# Output of a DFT surrogate for known or invented materials (not calculations)

Task: estimate the ML-DFT (r2SCAN) result for Hf2 Hg1 Nb2 Si1 (F222, no. 22).
Answer: bulk elastic modulus 153 GPa

Q: What does ML-hybrid DFT (HSE06) give for a C-on-P substitution in P2 Sn1 Zn1 (P$\bar{4}$m2, no. 115) (remark: further charges may be stable)?
A: The transition level ε(0/-) measured from the VBM is 0.02 eV.

Q: What does ML-DFT (r2SCAN) give for Ta–Ni glass (59 at.% Ta and 41 at.% Ni) (remark: a learned potential made the glass)?
A: The formation energy E$_{f}$ is -0.03 eV per atom.

Task: estimate the ML-r²SCAN with HSE06 band edges result for a Lu-on-Cd antisite defect in As1 Cd1 Lu1 Se1 (P3m1, no. 156) (optimal growth conditions for forming the defect) (remark: further charges may be stable).
Answer: E$_{form}$ (E$_{F}$ at midgap) 1.20 eV